formula  space group  case  method  remark  result
YScO2(O2)  No. 2  -  ML-r2SCAN  -  mh* 2.46 m₀
La4Fe3O8  No. 139  La_i migration, ion charge: 3, path: the easiest  ML-r²SCAN+U on a learned potential's paths  -  diffusion energy barrier 3.24 eV
RbPa3O8  No. 164  -  ML-DD-r²SCANH with spin-orbit coupling  -  predicted band gap Eg 4.96 eV
GaTaO4  No. 14  -  ML-G0W0 with spin-orbit coupling  -  predicted band gap Eg 4.35 eV
FeTi3Pb2(PO4)6  P1  -  ML-HSE06  -  high-frequency dielectric constant 3.51
aluminum (110) [Fm-3m] on zinc antimonate (100) [P42/mnm]  -  -  ML-r²SCAN+rVV10 with HSE06 band edges  this method failed a lab check  electron injection barrier -0.59 eV
In0.6875Ga0.3125As0.4375P0.5625/MgSe1−xTex (x = 0.3125) heterojunction on a (001) GaSb substrate  -  -  ML-HSE06 with spin–orbit coupling  this method failed a lab check  CBO (MgSe0.6875Te0.3125 relative to In0.6875Ga0.3125As0.4375P0.5625) 1.18 eV
Ru  Im-3m  dilute Sn solute  ML-r2SCAN  -  heat of solution with respect to the pure elemental solute 0.36 eV
titanium nitride (001) coating on matlockite-structured lanthanum oxybromide (001)  -  -  ML-r²SCAN+rVV10  this method failed a lab check  interface separation energy 0.32 J/m2
Co2B  I4/mcm  Co migration by the vacancy mechanism, path: the easiest  ML-r²SCAN on a learned potential's paths  -  diffusion energy barrier 1.53 eV
InxGa1−xAs (x = 0.25)/In0.9375Al0.0625As0.5P0.5 heterojunction on a (001) InP substrate  -  -  ML-HSE06 with spin–orbit coupling  this method failed a lab check  CBO (In0.9375Al0.0625As0.5P0.5 relative to In0.25Ga0.75As) 0.10 eV
V3Pd/silicon (110) interface, with interfacial Ga  -  -  ML-r2SCAN  -  interface energy per unit area 0.13 J/m2
SrMg2(AsO4)2  No. 14  Li dopant on a Sr site  ML-DD-RSH-CAM  further charges may be stable  (-1/0) defect level above the top of the valence band 3.04 eV
In0.9375Al0.0625As0.875Sb0.125/CdSe1−xTex (x = 0.125) heterojunction on a (001) GaSb substrate  -  -  ML-HSE06 with spin–orbit coupling  this method failed a lab check  CBO (CdSe0.875Te0.125 relative to In0.9375Al0.0625As0.875Sb0.125) 0.26 eV
Pmmn CuTe(001) on Pmmn Cu3Sn(001)  -  -  ML-r²SCAN+rVV10  this method failed a lab check  work of separation per unit area 0.53 J/m2
RbSr2IO6  No. 148  temperature: 300 K  ML-r2SCAN  -  isotope-pure lattice thermal conductivity (LTC) 1.38 W/m·K
sodium tantalate/BaxSr1−xTiO3 (x = 0.5) heterojunction on a (001) SrTiO3 substrate  -  -  an ML model of a dielectric-dependent hybrid with spin–orbit coupling  this method failed a lab check  VBO (NaTaO3 relative to Ba0.5Sr0.5TiO3) -0.65 eV
BaZn(CO3)2  R-3  -  ML-r2SCAN  -  electron effective mass m* 0.92 m₀
C13H14FIN2  No. 2  -  ML-r²SCAN+rVV10  -  predicted band gap Eg 3.08 eV
TlSc3O5  Cmcm  neutral O vacancy, O-rich  ML-r2SCAN  -  defect formation energy 5.52 eV
BaBi2Se4  No. 62  neutral Se vacancy, under selenium-rich conditions  ML-r²SCAN+rVV10  -  defect formation energy 2.10 eV
In0.9375Ga0.0625As0.625P0.375/AlAs1−xPx (x = 0.5) heterojunction on a (001) GaAs substrate  -  -  ML-HSE06 with spin–orbit coupling  this method failed a lab check  VBO (In0.9375Ga0.0625As0.625P0.375 relative to AlAs0.5P0.5) 0.83 eV
Na on GaN(10-10)  -  -  ML-r2SCAN  -  interface energy per unit area 1.20 J/m2
La  No. 194  dilute limit of Nb doping  ML-r2SCAN  -  heat of solution with respect to the pure elemental solute 1.23 eV
SrLaAgTe2S  No. 63  N dopant on a S site  ML-r²SCAN+rVV10 with HSE06 band edges  further charges may be stable  (-1/0) defect level above the top of the valence band 0.08 eV
Ta2CS2 bilayer  -  -  ML-r²SCAN+rVV10  this method failed a lab check  separation energy per unit area 0.385 J/m2
Ra3LaCu4Mo3O11  No. 111  -  ML-r2SCAN  -  predicted band gap Eg 0.00 eV
holmium monotelluride (100) [Fm-3m] with a Nb3Al2C (100) [P4132] overlayer  -  -  ML-r²SCAN+rVV10  this method failed a lab check  work of separation per unit area 1.98 J/m2
Ba3Y2Cu2Cl2O6F2  No. 2  temperature: 300 K  ML-r2SCAN  -  isotope-pure lattice thermal conductivity (LTC) 1.72 W/m·K
SnB2O4  I-4  -  ML-r2SCAN  -  clamped-ion permittivity ε∞ computed with the r2SCAN functional 4.14
ordered Mg0.5Cd0.5Se (010) surface  No. 31  -  an ML model of the study of adsorption in HSE06 (starting from r²SCAN's structures)  -  hybrid-DFT (HSE06) adsorption energy for *N 2.50 eV
a-Si0.55Na0.19B0.16Al0.1O1.585  -  -  ML-r²SCAN+rVV10  a learned potential made the glass  density 2.24 g/cm³